crystal; method; VBO (Li₂CeN₂ relative to CdZnTe₂) [eV]
trigonal Li₂CeN₂ (0001)/tetragonal CdZnTe₂ (100) [zincblende (110)] heterointerface; ML-r²SCAN+rVV10 with HSE06 band edges; 0.19